Estimated by a model fitted to DFT

With ML-estimated r2SCAN+rVV10, we obtain for Mo3B2(100)/Ho(0001) a work per unit area to separate the interface into two free surfaces of 4.11 J/m^2.
With ML-estimated r2SCAN+rVV10, we obtain for BAs(111)B/CaF2(111) a work per unit area to separate the interface into two free surfaces of 0.83 J/m^2.
With ML-estimated r2SCAN+rVV10, we obtain for Cr2AlC(0001)/hexagonal BN(0001) (remark: this method failed a lab check: work of separation) a work per unit area to separate the interface into two free surfaces of 0.98 J/m^2.
Calculations on hexagonal La(0001)/ZrN(100) with ML-estimated r2SCAN+rVV10 yield a work per unit area to separate the interface into two free surfaces of 2.09 J/m^2.
With ML-estimated r2SCAN+rVV10, we obtain for In(101) on C(0001) (graphite structure) (remark: this method failed its lab check) a reversible work per unit area to separate the interface into two free surfaces of 0.25 J/m^2.
Calculations on Y2Ge2O7(001)/BaSe(100) with ML-estimated r2SCAN+rVV10 yield a work per unit area to separate the interface into two free surfaces of 0.83 J/m^2.
With ML-estimated r2SCAN+rVV10, we obtain for TiAl(110)/Ac(111) a work per unit area to separate the interface into two free surfaces of 1.96 J/m^2.
Calculations on ZnSiAs2(100)/Cu2CdSnS4(001) with ML-estimated r2SCAN+rVV10 yield a work per unit area to separate the interface into two free surfaces of 0.4 J/m^2.
With ML-estimated r2SCAN+rVV10, we obtain for SiC(110) [F-43m]/LaLuO3(001) a work per unit area to separate the interface into two free surfaces of 2.47 J/m^2.
With ML-estimated r2SCAN+rVV10, we obtain for TaO2(100)/NiAl(110) a work per unit area to separate the interface into two free surfaces of 1.22 J/m^2.
Calculations on Pnma Co2Si(100) on C2/m NbTe2(10-1) with ML-estimated r2SCAN+rVV10 yield a work per unit area to separate the interface into two free surfaces of 2.25 J/m^2.
With ML-estimated r2SCAN+rVV10, we obtain for Ca(001) on BaF2(111) (fluorite type) (remark: this method failed a lab check: a work of adhesion's change between two substrates) a reversible work per unit area to separate the interface into two free surfaces of 0.67 J/m^2.